Task: estimate the ML-DFT-HSE06 result for the Bi2HgO6 (22-1) surface (Cc) (from the bulk band edges).
Answer: ionization potential (IP) 7.92 eV

Q: What does ML-r2SCAN+rVV10 give for the (111) surface of C20H14F4N4O2 (P-1) (from the bulk band edges)?
A: The ionization potential (IP) is 5.94 eV.

Task: estimate the ML-DFT-HSE06 result for the RbMgAuTe2 (101) surface (P2_12_12_1) (from the bulk band edges).
Answer: ionization potential (IP) 4.97 eV

Q: What does ML-DFT-r2SCAN give for the CdMo3S4 (010) surface (P-1) (from the bulk band edges)?
A: The ionization potential (IP) is 5.06 eV.

Q: What does ML-r2SCAN+rVV10 give for the Ca3BiN (100) surface (Pm-3m) (from the bulk band edges)?
A: The ionization potential (IP) is 2.19 eV.

Q: What does ML-DFT-r2SCAN give for the strontia (21-30) surface (P6_3mc) (from the bulk band edges)?
A: The ionization potential (IP) is 3.49 eV.

Q: What does ML-DFT-HSE06 give for the BaCuAs2O7 (100) surface (P-1) (from the bulk band edges)?
A: The ionization potential (IP) is 7.68 eV.

Task: estimate the ML-DFT-HSE06 result for the (001) surface of BaAg4Se3 (Cmcm) (from the bulk band edges).
Answer: ionization potential (IP) 4.38 eV